{"formula": "CaO4Y(010) slab", "sg": "Cm, no. 8", "xc": "an ML model of the study of adsorption in HSE06+D4 (starting from r2SCAN's structures)", "E_ads(F) from HSE06+D4 [eV]": 0.0}
{"formula": "O8P2SrTi(101) slab", "sg": "C2/m, no. 12", "case": "from the bulk band edges", "xc": "ML-r²SCAN", "IP [eV]": 7.9}
{"formula": "MoNbSn2", "sg": "Cmmm, no. 65", "case": "Mo–Nb antisite pair, charge: 0", "xc": "ML-r²SCAN", "E_f (close antisite pair) [eV]": 0.1}
{"formula": "Nb4Sb4Ta(001) slab", "sg": "I4/m, no. 87", "xc": "ML-RPBE", "oxygen adsorption energy calculated with the RPBE functional [eV]": -0.9}
{"formula": "AgF3Ni", "sg": "Pnma, no. 62", "case": "T = 300 K", "xc": "ML-r2SCAN+U", "isotopically pure lattice thermal conductivity [W/m·K]": 1.7}
{"formula": "Bi12CaRh4", "sg": "Im-3, no. 204", "xc": "ML-r²SCAN", "estimated electronic band gap [eV]": 0.0}
{"formula": "Ca21Cu9SiPt14", "sg": "P-3m1", "xc": "ML-r²SCAN", "estimated electronic band gap [eV]": 0.0}
{"formula": "Al2Ge2S6Sn", "sg": "P2_1, no. 4", "xc": "ML-HSE", "electronic dielectric constant": 6.5}